Estimates for ideal, clean interfaces

Compound & Method & Remark & Work of separation [J/m²] \\
\hline
AuSn (10$\bar{1}$0) deposited on hexagonal cadmium sulfide (10$\bar{1}$0) & ML-predicted r2SCAN+rVV10 & this method failed a lab check: work of separation & 0.6 \\
Ti$_{3}$InN (111) deposited on zirconium tritelluride (001) & ML-predicted r2SCAN+rVV10 & - & 1.6 \\
niobium arsenide (001) deposited on Cs$_{2}$P$_{3}$ (001) & ML-predicted r2SCAN+rVV10 & this method failed a lab check: work of separation & 0.4 \\
Fd-3m MgAl2O4(110) on R-3 CaSnO3(10-14) & ML-predicted r2SCAN+rVV10 & - & 1.8 \\
Fm-3m NiSi2(111) on Pnma PdSi(101) & ML-predicted r2SCAN+rVV10 & - & 2.1 \\
Nb$_{6}$C$_{5}$ (11$\bar{1}$) deposited on Nb$_{2}$AlC (0001) & ML-predicted r2SCAN+rVV10 & - & 4.2 \\
lanthanum scandate (100) deposited on strontium titanate (110) & ML-predicted r2SCAN+rVV10 & - & 2.9 \\
F-43m AlP(100) on P-43m Cu3TaSe4(100) & ML-predicted r2SCAN+rVV10 & - & 1 \\
P63/mcm Ti5Si3(0001) on Fm-3m Cu(110) & ML-predicted r2SCAN+rVV10 & - & 3.7 \\
Fm-3m NdSb(100) on I4/mcm Cr5B3(112) & ML-predicted r2SCAN+rVV10 & - & 2.6 \\
Pnma TiSi(210) on Fm-3m Pt(111) & ML-predicted r2SCAN+rVV10 & - & 4.3 \\
LiGa (110) deposited on HfPdSn (110) & ML-predicted r2SCAN+rVV10 & this method failed a lab check: work of separation & 2.8 \\